Output of a DFT surrogate for materials that may not exist (not calculations):

At the ML-DFT-r2SCAN level, the Ni–Y exchange defect in cubic AuNi6Y12 (Im-3, No. 204) (charge: 0) shows an energy to exchange two nearby atoms of 2.89 eV.
At the ML-DFT-r2SCAN level, the Ca–Ga exchange defect in monoclinic Ga2Ca4Si5 (P2/m, No. 10) (charge: 0) shows an energy to exchange two nearby atoms of 2.49 eV.
According to ML-DFT-r2SCAN, the B–Be exchange defect in rhombohedral KBe2BO3F2 (R-3c, No. 167) (charge: 0) has an energy to exchange two nearby atoms of 1.57 eV.
At the ML-DFT-r2SCAN level, the Sc–Te exchange defect in orthorhombic Sc7Te (Cmcm, No. 63) (charge: 0) shows an energy to exchange two nearby atoms of 1.64 eV.
According to ML-DFT-r2SCAN, Tc and P on each other's sites in TcP2O7 (Pa-3) (charge: 0) has an energy to exchange two nearby atoms of 3.25 eV.
At the ML-DFT-r2SCAN level, the Al–Ge exchange defect in monoclinic Al3Rh2Ge3 (P21/c, No. 14) (charge: 0) shows an energy to exchange two nearby atoms of 0.24 eV.
At the ML-r2SCAN+rVV10 level, the Sb–Mg exchange defect in anti-La2O3-type Mg3Sb2 (charge: 0) shows an energy to exchange two nearby atoms of 3.60 eV.
According to ML-DFT-r2SCAN, the As–Pb exchange defect in tetragonal Pb3AsSe4 (I-42m, No. 121) (charge: 0) has an energy to exchange two nearby atoms of 0.50 eV.
According to ML-DFT-r2SCAN, the Al–Ga exchange defect in cubic ordered Ga0.875Al0.125P (F-43m, No. 216) (charge: 0) has an energy to exchange two nearby atoms of -0.03 eV.
At the ML-DFT-r2SCAN level, the Ta–Pt exchange defect in monoclinic PtTaTi2 (P2/m, No. 10) (charge: 0) shows an energy to exchange two nearby atoms of 0.51 eV.
According to ML-DFT-r2SCAN, Al and S on each other's sites in CaAl2S3 (C2/m) (charge: 0) has an energy to exchange two nearby atoms of 4.62 eV.
According to ML-DFT-r2SCAN, Fe and Li on each other's sites in Li2FeSiO4 (P21/c) (charge: 0) has an energy to exchange two nearby atoms of 0.85 eV.
At the ML-r2SCAN+rVV10 level, the Sb–Te exchange defect in trigonal Sb3Te2S (P-3m1, No. 164) (charge: 0) shows an energy to exchange two nearby atoms of 0.07 eV.
According to ML-DFT-r2SCAN, Sr and Ga on each other's sites in Sr3GaN3 (P21/c) (charge: 0) has an energy to exchange two nearby atoms of 3.40 eV.
According to ML-DFT-r2SCAN, the Cu–Al exchange defect in orthorhombic AlCu2Au6 (Immm, No. 71) (charge: 0) has an energy to exchange two nearby atoms of 0.04 eV.
According to ML-DFT-r2SCAN, the Sc–La exchange defect in rhombohedral ScLa3O6 (R-3, No. 148) (charge: 0) has an energy to exchange two nearby atoms of 1.31 eV.
According to ML-DFT-r2SCAN, the Si–C exchange defect in rhombohedral BeSi2C2 (R3m, No. 160) (charge: 0) has an energy to exchange two nearby atoms of 5.00 eV.
According to ML-DFT-r2SCAN, the Cr–Ge exchange defect in tetragonal CrGeO5 (P4/n, No. 85) (charge: 0) has an energy to exchange two nearby atoms of 1.47 eV.
According to ML-DFT-r2SCAN, Ga and Cu on each other's sites in La2Cu5Ga (Cmcm) (charge: 0) has an energy to exchange two nearby atoms of 0.07 eV.
According to ML-DFT-r2SCAN, K and Cu on each other's sites in KCu2TeO6 (C2/c) (charge: 0) has an energy to exchange two nearby atoms of 2.66 eV.
According to ML-DFT-r2SCAN, the Cu–Ta exchange defect in tetragonal Cu2Ag9Ta (P4/mmm, No. 123) (charge: 0) has an energy to exchange two nearby atoms of -0.07 eV.
According to ML-DFT-r2SCAN, the N–C exchange defect in orthorhombic NaCHN4·H2O (Pmma, No. 51) (charge: 0) has an energy to exchange two nearby atoms of 1.49 eV.
According to ML-DFT-r2SCAN, the Mg–Si exchange defect in orthorhombic Mg3Si (Pmmn, No. 59) (charge: 0) has an energy to exchange two nearby atoms of 1.13 eV.
At the ML-DFT-r2SCAN level, the Si–Te exchange defect in tetragonal Ca2TeSiP4 (I-4, No. 82) (charge: 0) shows an energy to exchange two nearby atoms of 2.32 eV.